{"formula": "Al0.31Ga0.28Ge0.11Se0.3 glass", "xc": "ML-r2SCAN+rVV10", "remark": "a learned potential made the glass", "formation energy E_f [eV/atom]": -0.4}
{"formula": "Si0.83Mg0.17O1.83 glass", "xc": "ML-r2SCAN+rVV10", "remark": "a learned potential made the glass", "formation energy E_f [eV/atom]": -3.0}
{"formula": "non-crystalline Fe0.81Ti0.03B0.16", "xc": "ML-DFT (r2SCAN)", "remark": "a learned potential made the glass", "formation energy E_f [eV/atom]": 0.0}
{"formula": "silicon barium zinc oxynitride glass (Ba/(Si+Ba+Zn) = 0.22, Zn/(Si+Ba+Zn) = 0.05, N/(N+O) = 0.1)", "xc": "ML-r2SCAN+rVV10", "remark": "a learned potential made the glass", "formation energy E_f [eV/atom]": -2.8}
{"formula": "Al0.81Zr0.13Ti0.06O1.59 glass", "xc": "ML-r2SCAN+rVV10", "remark": "a learned potential made the glass", "formation energy E_f [eV/atom]": -3.3}
{"formula": "Zn0.79In0.13W0.08O1.22 glass", "xc": "ML-r2SCAN+rVV10", "remark": "a learned potential made the glass", "formation energy E_f [eV/atom]": -1.7}
{"formula": "Sn0.58Ga0.24Mg0.18O1.7 glass", "xc": "ML-r2SCAN+rVV10", "remark": "a learned potential made the glass", "formation energy E_f [eV/atom]": -2.0}
{"formula": "non-crystalline Ni0.33Ca0.33Ta0.06B0.28", "xc": "ML-DFT (r2SCAN)", "remark": "a learned potential made the glass", "formation energy E_f [eV/atom]": -0.1}
{"formula": "aluminum silicon lanthanum hafnium oxynitride glass (Si/(Al+Si+La+Hf) = 0.38, La/(Al+Si+La+Hf) = 0.13, Hf/(Al+Si+La+Hf) = 0.1, N/(N+O) = 0.46)", "xc": "ML-r2SCAN+rVV10", "remark": "a learned potential made the glass", "formation energy E_f [eV/atom]": -2.3}
{"formula": "P0.54Te0.46O2.27 glass", "xc": "ML-r2SCAN+rVV10", "remark": "a learned potential made the glass", "formation energy E_f [eV/atom]": -1.7}
{"formula": "Si–B glass (64 at.% Si and 36 at.% B, mass density 2.896 g cm⁻³)", "xc": "ML-r2SCAN+rVV10", "remark": "a learned potential made the glass", "formation energy E_f [eV/atom]": 0.3}
{"formula": "Al0.7Hf0.15Si0.15O1.65 glass", "xc": "ML-r2SCAN+rVV10", "remark": "a learned potential made the glass", "formation energy E_f [eV/atom]": -3.3}
{"formula": "Sn0.89In0.07Zn0.04Ox glass", "xc": "ML-r2SCAN+rVV10", "remark": "a learned potential made the glass", "formation energy E_f [eV/atom]": -1.7}
{"formula": "amorphous Co75Te25 oxide", "xc": "ML-r2SCAN+rVV10", "remark": "a learned potential made the glass", "formation energy E_f [eV/atom]": -1.5}
{"formula": "tellurium silicon oxynitride glass (Si/(Te+Si) = 0.47, N/(N+O) = 0.15)", "xc": "ML-r2SCAN+rVV10", "remark": "a learned potential made the glass", "formation energy E_f [eV/atom]": -1.8}
{"formula": "Ni0.69P0.12N0.19 glass", "xc": "ML-DFT (r2SCAN)", "remark": "a learned potential made the glass", "formation energy E_f [eV/atom]": -0.1}